Rough figures, taken from calculations and perturbed at random

According to approximate HSE06, the Hf_Si–C_N pair in β-Si₃N₄ has a binding energy of the complex for C_N⁰ + Hf_Si⁰ → (C_N-Hf_Si)⁰ (positive if bound) of -0.38 eV.
According to approximate HSE06, N on O's site next to Si on Hf's site in monoclinic HfO2 (P21/c) (remark: some electrons of N_O–Si_Hf(-3) may be the host's own; some electrons of Si_Hf(-2) may be the host's own) has a binding energy of the complex for N_O⁻ + Si_Hf²⁻ → (N_O-Si_Hf)³⁻ (positive if bound) of -1.49 eV.